These calculated values have been blurred a little, so none is exact.

The short answer is that the approximate r²SCAN Gibbs free energy of grain boundary segregation for the Pd impurity in Cu at T = 550 K is about -0.27 eV.
Result for S in place of As at the interface of In0.5Al0.5As on In0.5Ga0.5As(001) (1.44×10¹⁴ per cm²), approximate HSE level, bulk-to-interface segregation energy ΔE_seg (In₀.₅Al₀.₅As bulk reference): about 0.0 eV.
For a system consisting of H migration by the interstitial mechanism in SnO2 (P42/mnm, rutile, charge +1), the approximate r²SCAN 3D migration energy E_m (upper bound) is 1.92 eV.
[approximate r²SCAN+rVV10 with HSE06 band edges] The E_c − E_F at the interface for monolayer SnS2 on CoSi2(111) (remark: this method failed a lab check: a barrier's change between two contacts, against spectra) is -0.3 eV.
Approximate HSE | an Al–F defect pair (Al_Sc–F_O) in cubic scandium sesquioxide (Ia-3) | transition level ε(0/-) measured from the VBM | 5.3 eV
[approximate dielectric-dependent hybrid + SOC] The valence band discontinuity ΔE_v (positive if higher in the first layer) for the junction between lanthanum aluminate and strontium titanate, pseudomorphic on LaAlO₃(001) is -0.19 eV.
Checked the approximate r²SCAN+rVV10 with HSE06 band edges valence band discontinuity ΔE_v (positive if higher in the bottom layer) for a bilayer with lanthanum oxychloride on top of platinum ditelluride (remark: this method failed a lab check: barrier for holes) and got 3.3 eV.
Within approximate r²SCAN with HSE06 band edges, the E_c − E_F at the interface for yttrium diboride on top of diamond(001) (remark: this method failed its lab check) comes to about 3.7 eV.
